Os<sub>3</sub>Sn/a-HfO<sub>2</sub> stack by ML-r²SCAN (remark: a learned potential made the glass; this method failed a lab check) → eWF 4.41 eV
Zr8WBi2 [C2/m] by ML-r²SCAN → plasma frequency ω<sub>p</sub> 1.97 eV
MnFe<sub>5</sub>O<sub>8</sub> [F-43m, No. 216], (100) facet by an ML model of the study of adsorption in HSE06+D4 (starting from r2SCAN's structures) → HSE06+D4 adsorption energy of oxygen 1.87 eV
film of PtSn on Ga<sub>2</sub>AsP(001) by ML-r²SCAN → interfacial energy γ 0.89 J/m^2